amorphous B-N (38 at.% N, balance B, 2.973 g/cc) was studied in ML-r2SCAN+rVV10 (remark: a learned potential made the glass), where its formation energy E$_f$ equals -0.57 eV per atom. amorphous Si$_{20.9}$Al$_{8.6}$Sc$_{7.8}$O$_{55.2}$N$_{7.5}$ was studied in ML-r²SCAN (remark: a learned potential made the glass), where its energy of formation equals -2.86 eV per atom.